According to ML-r2SCAN, the Ta impurity in W at T = 600 K has a segregation free energy at grain boundaries (ΔF_seg) of -0.22 eV. At the ML-r2SCAN level, Ru in Ni at 800 K shows a segregation free energy at grain boundaries (ΔF_seg) of -0.23 eV. At the ML-r2SCAN level, the Sb impurity in W at T = 500 K shows a segregation free energy at grain boundaries (ΔF_seg) of -1.84 eV. At the ML-r2SCAN level, B in Pd at 650 K shows a segregation free energy at grain boundaries (ΔF_seg) of -0.32 eV. At the ML-r2SCAN level, the Tl impurity in Ru at T = 700 K shows a segregation free energy at grain boundaries (ΔF_seg) of -0.95 eV. At the ML-r2SCAN level, the Sr impurity in Pt at T = 400 K shows a segregation free energy at grain boundaries (ΔF_seg) of -1.56 eV. According to ML-r2SCAN, the Zn impurity in Al at T = 550 K has a segregation free energy at grain boundaries (ΔF_seg) of -0.16 eV. At the ML-r2SCAN level, the Y impurity in Cu at T = 650 K shows a segregation free energy at grain boundaries (ΔF_seg) of -1.43 eV. At the ML-r2SCAN level, the Tl impurity in Au at T = 400 K shows a segregation free energy at grain boundaries (ΔF_seg) of -0.42 eV. According to ML-r2SCAN, the N impurity in Mo at T = 450 K has a segregation free energy at grain boundaries (ΔF_seg) of -2.22 eV. At the ML-r2SCAN level, the Br impurity in Al at T = 450 K shows a segregation free energy at grain boundaries (ΔF_seg) of -1.65 eV. At the ML-r2SCAN level, strontium in hexagonal close-packed cobalt at 900 K shows a segregation free energy at grain boundaries (ΔF_seg) of -1.83 eV. At the ML-r2SCAN level, H in Ta at 550 K shows a segregation free energy at grain boundaries (ΔF_seg) of -0.62 eV. At the ML-r2SCAN level, the Tc impurity in Al at T = 550 K shows a segregation free energy at grain boundaries (ΔF_seg) of -0.28 eV. At the ML-r2SCAN level, the K impurity in Au at T = 400 K shows a segregation free energy at grain boundaries (ΔF_seg) of -1.05 eV. According to ML-r2SCAN, the Nb impurity in Mo at T = 700 K has a segregation free energy at grain boundaries (ΔF_seg) of -0.12 eV.